Estimates, from a fitted model

For each compound: ML-estimated Debye temperature [K]; ML-estimated volume per atom [Å³]
Zr3GeC2 560, 15.05
Cr-Ru compound CrRu 431, 13.07
Al-Co compound Al0.32Co1.68 (No. 221) 454, 11.54
ZrSn 294, 22.4
Hf-Nb-Sc compound HfNbSc 234, 21.6
CoTe2Pd2 (No. 11) 214, 18.44
Nb0.7Mo0.3B2 826, 8.85
Fe1.1Rh0.9 367, 13.25
V-Cr compound V0.03Cr0.97 618, 11.97
Mo5Si1.8P1.2 426, 14.12
RuGe2 (ruthenium germanide) 444, 15.29
IrNi2Ge2 (iridium nickel germanide) (No. 11) 296, 13.42
Mo-Ta-Ti-Au compound MoTaTiAu 282, 16.53
Ba0.94Sr0.06Cu2Sb2 (barium strontium copper antimonide) 243, 23.7
Ba0.08TaPb0.92S2 (barium tantalum lead sulfide) 168, 21.8
TaMn0.4P0.6 (tantalum manganese phosphide) 394, 14.37